Estimated by a model fitted to DFT

- Co(0001) bonded to YTaO4(−111) (M′-fergusonite structure): ML-r2SCAN+rVV10 (remark: this method failed a lab check: a work of adhesion's change between two substrates) W_sep 1.15 J/m²
- film of Ca(100) (Fm-3m) on Ni3Se2(10-11) (R32): ML-r2SCAN+rVV10 W_sep 1.95 J/m²
- film of AgI(110) (F-43m) on Ag2SiS3(001) (P2_1/c): ML-r2SCAN+rVV10 W_sep 0.22 J/m²
- film of Pd(111) (Fm-3m) on LaMg(111) (Pm-3m): ML-r2SCAN+rVV10 W_sep 3.83 J/m²
- film of Ti3Al(0001) (P6_3/mmc) on TaN(10-11) (P-6m2): ML-r2SCAN+rVV10 W_sep 4.23 J/m²
- film of Y4C5(010) (Pbam) on TiSi(001) (Pnma): ML-r2SCAN+rVV10 W_sep 3.83 J/m²
- film of ZnSnO3(11-20) (R3c) on LaCrO3(100) (Pnma): ML-r2SCAN+rVV10 W_sep 3.2 J/m²
- film of Pt2Ge3(201) (Pnma) on In(001) (I4/mmm): ML-r2SCAN+rVV10 W_sep 1.53 J/m²
- film of HfSiS(001) (P4/nmm) on CaAgAs(10-10) (P-62m): ML-r2SCAN+rVV10 (remark: this method failed a lab check: work of separation) W_sep 0.72 J/m²
- Be(0001) bonded to TaC(001) (rock salt structure): ML-r2SCAN+rVV10 (remark: this method has passed no lab check, and failed one on pairs that react) W_sep 2.07 J/m²
- film of LuMg(111) (Pm-3m) on V2AlC(0001) (P6_3/mmc): ML-r2SCAN+rVV10 W_sep 2.92 J/m²
- I4/mcm Mo2B(101) on Cmcm Gd3NbO7(100): ML-r2SCAN+rVV10 (remark: this method failed a lab check: work of separation) W_sep 1.96 J/m²
- film of BaPdS2(110) (Cmcm) on SrIn2O4(100) (Pnma): ML-r2SCAN+rVV10 W_sep 1.12 J/m²
- film of Ti3AlN(100) (Pm-3m) on HfO2(001) (P4_2/nmc): ML-r2SCAN+rVV10 (remark: this method failed a lab check: work of separation) W_sep 1.91 J/m²
- film of LaMg3(111) (Fm-3m) on TbHg(110) (Pm-3m): ML-r2SCAN+rVV10 W_sep 1.91 J/m²
- film of Sc5Si3(0001) (P6_3/mcm) on SrZn2P2(0001) (P-3m1): ML-r2SCAN+rVV10 (remark: this method failed a lab check: work of separation) W_sep 1.98 J/m²
- Sr(111) on MoSi2(001) (molybdenum disilicide structure): ML-r2SCAN+rVV10 (remark: this method has passed no lab check, and failed one on pairs that react) W_sep 2.23 J/m²
- film of Ti6O(0001) (P-31c) on Li3As(10-10) (P6_3/mmc): ML-r2SCAN+rVV10 (remark: this method failed a lab check: work of separation) W_sep 1.6 J/m²
- I-4 Zr3Te(110) on Fd-3m Mg2GeO4(110): ML-r2SCAN+rVV10 (remark: this method failed a lab check: work of separation) W_sep 3.08 J/m²
- film of Zn(0001) (P6_3/mmc) on TiW(100) (Fd-3m) [bcc (100)]: ML-r2SCAN+rVV10 W_sep 3.03 J/m²
- Pm-3n V3Sn(100) on P63/mmc Tb(10-11): ML-r2SCAN+rVV10 W_sep 2.94 J/m²
- film of Cr5B3(001) (I4/mcm) on La3TaO7(100) (Cmcm): ML-r2SCAN+rVV10 (remark: this method failed a lab check: work of separation) W_sep 1.24 J/m²
- P6/mmm YCu5(0001) on Fd-3m Ti2C(100): ML-r2SCAN+rVV10 W_sep 2.89 J/m²
- film of Na(110) (Im-3m) on RuIn3(101) (P4_2/mnm): ML-r2SCAN+rVV10 (remark: this method failed a lab check: work of separation) W_sep 1.33 J/m²
- Fm-3m Pd(110) on I4/mcm W5Si3(110): ML-r2SCAN+rVV10 W_sep 4.79 J/m²
- Sr(001) bonded to YF3(010) (β-YF3 structure): ML-r2SCAN+rVV10 (remark: this method failed a lab check: a work of adhesion's change between two substrates) W_sep 0.48 J/m²
- film of LaRh2(100) (Fd-3m) on CaSe(100) (Fm-3m): ML-r2SCAN+rVV10 (remark: this method failed a lab check: work of separation) W_sep 1.15 J/m²
- film of TiW(100) (Fd-3m) [bcc (100)] on Pb(100) (Fm-3m): ML-r2SCAN+rVV10 W_sep 2.25 J/m²
- film of Ga2AsP(100) (P-4m2) [zincblende (110)] on Na3OCl(110) (Pm-3m): ML-r2SCAN+rVV10 W_sep 0.76 J/m²
- film of Sn2S3(001) (Pnma) on CdAs2(110) (I4_122): ML-r2SCAN+rVV10 W_sep 0.58 J/m²
- C2/m Ti8Se3(001) on I4/m Ga2Te5(121): ML-r2SCAN+rVV10 (remark: this method failed a lab check: work of separation) W_sep 2.19 J/m²
- film of Co2MnSn(111) (Fm-3m) on Cu2GeTe3(101) (Imm2): ML-r2SCAN+rVV10 W_sep 2.63 J/m²